At the ML-r2SCAN level, the (21-31) surface of SrCoSn (P-62m) shows a surface energy γ of 0.75 J m-2.

At the ML-r²SCAN+rVV10 level, HgZnMg2O5 (No. 2) shows an estimated E_gap of 1.10 eV.

At the ML-r²SCAN+rVV10 with HSE06 band edges level, P63/mmc C(0001) on R-3m Sr3P2O8(0001) (remark: this method failed a lab check) shows a Schottky barrier height for electrons of 5.58 eV.

At the ML-r²SCAN+U level, the (100) surface of ZnSe (Fm-3m) shows a surface energy γ of 0.24 J m-2.